Machine-learning estimates, not calculations

When P63/mmc Tb(0001) on P4/mbm Ta3B2(100) is calculated with estimated r2SCAN+rVV10, the work of separation is 3.89 J/m^2.
When titanium disilicide (010) (C49 structure) covered by nickel(111) is calculated with estimated r2SCAN+rVV10 (remark: this method has passed no lab check, and failed one on pairs that react), the work of separation is 4.3 J/m^2.
We ran estimated r2SCAN+rVV10 on the Pm-3m NbRh₃(100)/Pm-3m potassium tantalate (100) interface (remark: this method failed a lab check: work of separation) and found that its work of separation is 1.02 J/m^2.
We ran estimated r2SCAN+rVV10 on the I4/mmm titanium trialuminide (001)/P4/mmm titanium aluminide (001) interface and found that its work of separation is 4.25 J/m^2.